{"compound": "VRu2Ir", "space_group": "Amm2, orthorhombic", "method": "ML-r2SCAN", "reflectance at 550 nm [%]": 68.0}